Estimates, from a fitted model

Columns: ML-estimated formation enthalpy [eV/atom]; ML-estimated highest phonon frequency [cm⁻¹]; ML-estimated characteristic Debye temperature [kelvin]
DyTi is -0.02, 180, 225
CsEu₂I₇ is -1.58, 149, 97.7
CoCrS₂ is -0.72, 398, 361
Y2Te3 is -1.61, 178, 207
PbOs₂O₆ is -1.13, 719, 298
Na₃InB₃N₅ is -0.72, 1798, 440
CoNiHf2 is -0.48, 224, 262
RhBr3 is -0.59, 247, 164